* ScHgCd2S4 [I-42m, No. 121], Cd vacancy, at the allowed chemical potentials that minimize its formation energy: ML-r2SCAN+rVV10 with HSE06 band edges (remark: further charges may be stable) formation energy with the Fermi level at midgap 1.04 eV
* MgBe2S3 [Cc, No. 9], Ge dopant on a S site: an ML model of the study of a defect (r2SCAN, against HSE06's band edges) (remark: further charges may be stable) ΔE_f of the defect at midgap under optimal growth conditions for its formation 2.77 eV
* RbH2I [Pmmn, No. 59], Ni interstitial defect, at the allowed chemical potentials that minimize its formation energy: ML-r2SCAN+rVV10 with HSE06 band edges (remark: further charges may be stable) formation energy with the Fermi level at midgap 2.48 eV
* SeMo3S8 [P-6m2, No. 187], S vacancy, at the allowed chemical potentials that minimize its formation energy: ML-r2SCAN+rVV10 with HSE06 band edges (remark: further charges may be stable) formation energy with the Fermi level at midgap 1.54 eV
* Pb3HfTi2O9 [Cm], Nb on Ti's site, in the growth that favours it most: ML-r2SCAN with HSE06 band edges (remark: further charges may be stable) formation energy with the Fermi level at midgap 0.28 eV
* BaAgAuS2 [Cmme, No. 67], Ag-on-S antisite defect, at the allowed chemical potentials that minimize its formation energy: ML-r2SCAN with HSE06 band edges (remark: further charges may be stable) formation energy with the Fermi level at midgap 1.97 eV
* In7AlAs8 [F-43m], Ge on As's site, in the growth that favours it most: ML-r2SCAN+rVV10 with HSE06 band edges (remark: further charges may be stable) formation energy with the Fermi level at midgap 0.64 eV
* ZrF4 [P2_1/c, No. 14], interstitial F, at the allowed chemical potentials that minimize its formation energy: ML-r2SCAN with HSE06 band edges (remark: further charges may be stable) formation energy with the Fermi level at midgap 1.05 eV
* GaS [P6_3/mmc, No. 194], Mn interstitial defect: an ML model of the study of a defect (r2SCAN+rVV10, against HSE06's band edges) (remark: further charges may be stable) ΔE_f of the defect at midgap under optimal growth conditions for its formation 1.62 eV
* RuSi15C16 [P4mm, No. 99], H interstitial defect: an ML model of the study of a defect (r2SCAN, against HSE06's band edges) (remark: further charges may be stable) ΔE_f of the defect at midgap under optimal growth conditions for its formation 1.99 eV
* Th3GeO8 [Immm, No. 71], Th vacancy, at the allowed chemical potentials that minimize its formation energy: ML-r2SCAN with HSE06 band edges (remark: further charges may be stable) formation energy with the Fermi level at midgap 2.06 eV
* Ba2CaAl2As4 [C2/m, No. 12], Na dopant on a Ca site, at the allowed chemical potentials that minimize its formation energy: ML-r2SCAN+rVV10 with HSE06 band edges (remark: further charges may be stable) formation energy with the Fermi level at midgap 0.39 eV
* Li3CuS2 [Ibam], Mn on Cu's site, in the growth that favours it most: ML-r2SCAN+rVV10 with HSE06 band edges (remark: further charges may be stable) formation energy with the Fermi level at midgap 1.05 eV
* KLa3AlBr13 [Cm, No. 8], Se dopant on a Br site, at the allowed chemical potentials that minimize its formation energy: ML-r2SCAN+rVV10 with HSE06 band edges (remark: further charges may be stable) formation energy with the Fermi level at midgap 0.88 eV
* HeLa8N8 [F-43m], O on N's site, in the growth that favours it most: ML-r2SCAN with HSE06 band edges (remark: further charges may be stable) formation energy with the Fermi level at midgap -0.94 eV
* Sn2CdGeSeS3 [Cm, No. 8], Si interstitial defect: an ML model of the study of a defect (r2SCAN, against HSE06's band edges) (remark: further charges may be stable) ΔE_f of the defect at midgap under optimal growth conditions for its formation 2.82 eV
* AgAlP2S6 [Fdd2], Ga on S's site, in the growth that favours it most: ML-r2SCAN with HSE06 band edges (remark: further charges may be stable) formation energy with the Fermi level at midgap 2.83 eV
* Ge2SeS [Pmc2_1, No. 26], N dopant on a S site, at the allowed chemical potentials that minimize its formation energy: ML-r2SCAN+rVV10 with HSE06 band edges (remark: further charges may be stable) formation energy with the Fermi level at midgap 1.81 eV
* GdBO3 [P2_1/m, No. 11], Si dopant on a B site, at the allowed chemical potentials that minimize its formation energy: ML-r2SCAN with HSE06 band edges (remark: further charges may be stable) formation energy with the Fermi level at midgap 1.32 eV
* LiBeP [P4/nmm, No. 129], Be-on-Li antisite defect, at the allowed chemical potentials that minimize its formation energy: ML-r2SCAN with HSE06 band edges (remark: further charges may be stable) formation energy with the Fermi level at midgap 1.22 eV
* Ba3Zr2O7 [I4/mmm, No. 139], Ca dopant on a Ba site, at the allowed chemical potentials that minimize its formation energy: ML-r2SCAN with HSE06 band edges (remark: further charges may be stable) formation energy with the Fermi level at midgap 0.89 eV
* MgGa2C2 [P-3m1, No. 164], C-on-Ga antisite defect, at the allowed chemical potentials that minimize its formation energy: ML-r2SCAN with HSE06 band edges (remark: further charges may be stable) formation energy with the Fermi level at midgap 2.99 eV
* Sr2MgTeO6 [C2/m, No. 12], Sb dopant on a Te site, at the allowed chemical potentials that minimize its formation energy: ML-r2SCAN with HSE06 band edges (remark: further charges may be stable) formation energy with the Fermi level at midgap -0.36 eV
* LiHf6Zr10O29N [P1, No. 1], Li vacancy, at the allowed chemical potentials that minimize its formation energy: ML-r2SCAN with HSE06 band edges (remark: further charges may be stable) formation energy with the Fermi level at midgap -0.26 eV
* Ag2SnSiS4 [Pmn2_1, No. 31], interstitial S, at the allowed chemical potentials that minimize its formation energy: ML-r2SCAN+rVV10 with HSE06 band edges (remark: further charges may be stable) formation energy with the Fermi level at midgap 1.33 eV
* Ba2Ta2O7 [Cmcm, No. 63], S interstitial defect: an ML model of the study of a defect (r2SCAN, against HSE06's band edges, with one trapped carrier's self-interaction removed) (remark: further charges may be stable) ΔE_f of the defect at midgap under optimal growth conditions for its formation 1.89 eV
* NaLiTe [Pnma, No. 62], Sb dopant on a Te site: an ML model of the study of a defect (r2SCAN+rVV10, against HSE06's band edges) (remark: further charges may be stable) ΔE_f of the defect at midgap under optimal growth conditions for its formation 0.40 eV
* Ca2ZrHfSi2O10 [P-1], N on O's site, in the growth that favours it most: ML-r2SCAN with HSE06 band edges (remark: further charges may be stable) formation energy with the Fermi level at midgap 1.47 eV
* Bi2(SeO3)3 [P2_1/c, No. 14], F dopant on an O site, at the allowed chemical potentials that minimize its formation energy: ML-r2SCAN with HSE06 band edges (remark: further charges may be stable) formation energy with the Fermi level at midgap 0.78 eV
* NdOCl [P4/nmm], interstitial H, in the growth that favours it most: ML-r2SCAN with HSE06 band edges (remark: further charges may be stable) formation energy with the Fermi level at midgap 1.48 eV
* ScN [Fm-3m, No. 225], Pt dopant on a Sc site, at the allowed chemical potentials that minimize its formation energy: ML-r2SCAN with HSE06 band edges (remark: further charges may be stable) formation energy with the Fermi level at midgap 4.12 eV
* CuAlGeSe4 [I-4, No. 82], W dopant on a Se site, at the allowed chemical potentials that minimize its formation energy: ML-r2SCAN with HSE06 band edges (remark: further charges may be stable) formation energy with the Fermi level at midgap 5.57 eV